A fitted model's guesses for real and hypothetical materials (not first-principles results)

| Formula | Space group | Functional | Result |
|---|---|---|---|
| Ba2TeO4 | R3m | ML-HSE06 hybrid DFT | electronic dielectric constant 3.62 |
| SrMoPdSe2S | P-1 | ML-r2SCAN meta-GGA | clamped-ion permittivity ε∞ computed with the r2SCAN functional 12.3 |